A fitted model's guesses for possibly hypothetical materials

Nb₂Rh₂AlBi (space group No. 15) by ML-r2SCAN -> distance to the next conduction band 0.18 eV
RbSbS₂ (space group No. 2), P_S center, in the growth that favours it most by ML-r2SCAN+rVV10 with HSE06 band edges (remark: further charges may be stable) -> formation energy with Fermi level at valence band top (charge 0) 1.59 eV
Y₂MgO₄ (space group No. 12), (010) facet by ML-r2SCAN -> tensile surface stress averaged over directions 0.53 N/m
PdSb₃Se₆ (space group No. 148) by ML-r2SCAN -> bulk over shear modulus 3.10
Ag₂MnSiS₄ (space group No. 166) by ML-r2SCAN shifted to the HSE06 gap -> refractive index at 589 nm (across c) 2.94
Sc₄Rh₂HfAu (space group No. 166) by ML-r2SCAN (remark: probably metallic, and in good metals electrons carry most of the heat) -> minimum lattice thermal conductivity 0.673 W/(m K)
Li2NiW2O8 (space group Ama2) by ML-HSE06 -> reflectance below the gap 0.112
LiThO₂H (space group No. 57) by ML-r2SCAN + SOC -> valence spin splitting 0.00 meV